Estimates for ideal, clean interfaces

PtS(101)/ScAlN2(010) [wurtzite (10-10)] by ML-r²SCAN+rVV10 -> ideal work of separation 1.68 J m⁻²
Sr2Ta2O7(010)/K2SnCl6(110) by ML-r²SCAN+rVV10 -> ideal work of separation 0.21 J m⁻²
Y3Ge5(001)/Pt(100) by ML-r²SCAN+rVV10 -> ideal work of separation 4.76 J m⁻²
Ti5Al2C3(0001)/TeO2(100) by ML-r²SCAN+rVV10 (remark: this method failed a lab check: work of separation) -> ideal work of separation 6.37 J m⁻²
TaP(001)/rhombohedral GeTe(11-20) by ML-r²SCAN+rVV10 (remark: this method failed a lab check: work of separation) -> ideal work of separation 2.68 J m⁻²
I4/m Nb5Se4(100) on F-43m SiGe(110) by ML-r²SCAN+rVV10 (remark: this method failed a lab check: work of separation) -> ideal work of separation 1.02 J m⁻²
CdSnAs2(101)/PbSe(110) by ML-r²SCAN+rVV10 -> ideal work of separation 0.62 J m⁻²
Zr(0001)/LiAlO2(100) by ML-r²SCAN+rVV10 (remark: this method failed a lab check: a work of adhesion's change between two substrates) -> ideal work of separation 0.95 J m⁻²
Pm-3n Mo3Ga(110) on P4/nmm InBi(001) by ML-r²SCAN+rVV10 -> ideal work of separation 2.89 J m⁻²
R-3c Al2O3(01-12) on R-3m Ba2PCl(0001) by ML-r²SCAN+rVV10 -> ideal work of separation 0.58 J m⁻²
hexagonal La(0001)/Sr(10-11) by ML-r²SCAN+rVV10 -> ideal work of separation 1.15 J m⁻²
Pd(110)/Mg2Si(110) by ML-r²SCAN+rVV10 (remark: this method failed a lab check: work of separation) -> ideal work of separation 3.68 J m⁻²